Predictions of a model fitted to DFT for known or invented materials.

Nb(110)–Sr-terminated SrSnO3(010) interface; ML-r2SCAN+rVV10 with HSE06 band edges; Schottky barrier to the conduction band: -0.23 eV
La8Mo4Ra in C2/m, no. 12; ML-r2SCAN+U; ΔHf: 0.10 eV/atom
PtCoO2/GaSb(100) interface; ML-r2SCAN with HSE06 band edges (remark: this method failed a lab check); Schottky barrier to the conduction band: 0.43 eV
MgWO4·H2O in C2/c, no. 15; ML-r²SCAN; ΔHf: -2.09 eV/atom
Ag6Ba2HfIn7Pd in C2/m, no. 12; ML-r²SCAN; plasma frequency: 3.52 eV
Ti2Pd2AlSb in I-42d; ML-HSE; estimated band gap: 0.85 eV
La2O6SrW in P21/c, no. 14; ML-HSE; high-frequency dielectric constant ε∞: 4.46
Ge4Ta3Zr(001) surface in I4/mmm, no. 139; ML-r²SCAN; γ_surf: 1.13 J/m²
Al3Sc(111)–CaO(001) interface; ML-r2SCAN+rVV10 (remark: this method failed a lab check); work of interfacial separation per unit area: 0.86 J/m²
PrCuO3 in R-3c; ML-r2SCAN+U; K0: 182 GPa
AgGaZn in Pnma, no. 62, interchange of one Ag atom and one Zn atom, charge: 0; ML-r²SCAN; formation energy of a pair of neighbouring anti-site defects: 0.02 eV
Y8Ni6PdPt in I4/mcm; ML-r²SCAN; plasma frequency: 3.55 eV
NdO2Rb in P21/c, no. 14, Fe-on-Rb substitution; ML-DD-RSH-CAM (remark: further charges may be stable; 4f levels left out); transition level ε(0/−1) measured from the VBM: 5.59 eV
CCu15S26Si6Zr5 in P4/nmm, no. 129; ML-r²SCAN; G-modulus: 37.1 GPa
Y2MgAu3 in P-3m1; ML-r²SCAN; estimated band gap: 0.00 eV
Ga3MgZr2 in P63/mmc, no. 194; ML-r²SCAN; plasma frequency: 2.91 eV
AlC9Ca3F4 in I212121, no. 24; ML-r²SCAN; ΔHf: -1.53 eV/atom
glassy ZrO2–HfO2–GeO2 (83 mol% ZrO2, 9 mol% HfO2, 8 mol% GeO2); ML-r2SCAN+rVV10 (remark: a learned potential made the glass); ρ: 5.81 g/cc
AgRbTe4 in P212121, no. 19; ML-r2SCAN+rVV10, quasi-harmonic to first order; r²SCAN orientation-averaged coefficient of linear thermal expansion at 300 K: 24.6 ×10⁻⁶ K⁻¹
ZrCoBi(100) covered by InP(110); ML-r2SCAN+rVV10 with HSE06 band edges; valence band offset (film relative to the substrate): -0.40 eV
InGaP2 channel with an a-Hf2La2O7 dielectric; ML-r2SCAN with hybrid band edges (remark: a learned potential made the glass; this method failed a lab check); conduction band offset (CBO, the insulator relative to the semiconductor): 1.99 eV
Na3ScSe6Y2(001) surface in C2/m, no. 12; ML-r2SCAN+rVV10; E_vac − E_VBM: 3.37 eV
Mg3Ag13 in P4mm; ML-r²SCAN; estimated band gap: 0.00 eV
Cs2MoSe4(001) surface in Pnma, no. 62, from the bulk band edges; ML-HSE; E_vac − E_VBM: 5.06 eV
In17N30Sn4Y5Zn4 in P3, no. 143; ML-r²SCAN; G-modulus: 58 GPa
Ag32F40Na7Tl in P4, no. 75; ML-r²SCAN; estimated band gap: 0.43 eV
glassy Ga18Ge24Te34Se24 (at.%); ML-r2SCAN with HSE06's shift (remark: a learned potential made the glass; this method failed a lab check); estimated optical band gap Eg from the Tauc plot: 0.83 eV
melt-quenched amorphous Co47Hf12Fe7B34 (at.%); ML-r²SCAN (remark: a learned potential made the glass); ρ: 9.33 g/cc
glassy (SiO2)0.642(ZnO)0.203(Al2O3)0.07(MgO)0.086; ML-r2SCAN+rVV10 (remark: a learned potential made the glass); formation energy E_f: -2.78 eV/atom
glassy W56N44 (at.%, mass density 2.417 g cm⁻³); ML-r2SCAN+rVV10 (remark: a learned potential made the glass); E: 266 GPa
cubic C(111) covered by PrSF(001); ML-r2SCAN+rVV10 with HSE06 band edges (remark: 4f levels left out); valence band offset (film relative to the substrate): -0.70 eV
C5Y6(131) surface in C2/m, no. 12; ML-r²SCAN; γ_surf: 0.99 J/m²